Surrogate-model predictions

1. TiO2(112) [I41/amd] with a TiAl3-type NbGa3(001) overlayer: ML-r²SCAN+rVV10 (remark: this method failed a lab check: work of separation) work of separation 1.4 J/m²
2. FeB-type TiB(101) with a tetragonal CoPt(101) overlayer: ML-r²SCAN+rVV10 work of separation 4.6 J/m²
3. orthorhombic Ca2Ge(001) with a tetragonal TiAl(110) overlayer: ML-r²SCAN+rVV10 (remark: this method failed a lab check: work of separation) work of separation 1.4 J/m²
4. hexagonal MoTe2(0001) with an orthorhombic PtSi(100) overlayer: ML-r²SCAN+rVV10 (remark: this method failed a lab check: work of separation) work of separation 0.6 J/m²
5. cubic ScAl3(110) with a hexagonal TaSi2(0001) overlayer: ML-r²SCAN+rVV10 work of separation 3.1 J/m²
6. interface between Ga(010) and ZnF2(110): ML-r²SCAN+rVV10 (remark: this method failed a lab check: a work of adhesion's change between two substrates) work of separation 0.6 J/m²
7. Ama2 Sr2GeSe4(100) on F-43m InP(110): ML-r²SCAN+rVV10 work of separation 0.7 J/m²
8. Pm-3m HoMg(100) on Im-3m Li(100): ML-r²SCAN+rVV10 work of separation 1.3 J/m²
9. trigonal Ta2C(0001) with a cubic Ca(100) overlayer: ML-r²SCAN+rVV10 work of separation 2.1 J/m²
10. cubic AlAs(100) with a monoclinic ZnAs2(100) overlayer: ML-r²SCAN+rVV10 work of separation 1.1 J/m²
11. Im-3m K(110) on I4/mmm Ba2ZrO4(001): ML-r²SCAN+rVV10 (remark: this method failed a lab check: work of separation) work of separation 0.3 J/m²
12. monoclinic MgV2O6(001) with a rhombohedral RbTmO2(0001) overlayer: ML-r²SCAN+rVV10 work of separation 0.3 J/m²